Within an ML model of the study of a defect (r²SCAN, against HSE06's band edges), Ta on Ti's site in Sr2TiO4 (I4/mmm) (remark: further charges may be stable) is found to have a defect formation enthalpy at mid-gap E$_F$ under the growth conditions most favourable to the defect of -1.82 eV.

Within an ML model of the study of a defect (r²SCAN+rVV10, against HSE06's band edges), substitutional P on the Se site in ZnMgSe$_2$ (Pmn2$_1$, No. 31) (remark: further charges may be stable) is found to have a defect formation enthalpy at mid-gap E$_F$ under the growth conditions most favourable to the defect of 0.86 eV.